Estimated by a model fitted to DFT

corundum (Al2O3), C incorporated on the O sublattice next to K incorporated on the Al sublattice
functional: surrogate HSE06
remark: shallow levels aren't counted
charge-state transition level (6+/5+) under the CBM: 7.94 eV